| Compound | Symmetry | Method | Refractive index at 589 nm |
|---|---|---|---|
| PbSc2VO6 | P1, No. 1 | ML-r2SCAN+U shifted to the HSE06 gap | 2.36 |